According to an ML model of a learned potential, amorphous Ta₀.₃₆La₀.₃₄Si₀.₃ON₀.₆₇ has a volumetric mass density of 6.1 g cm⁻³.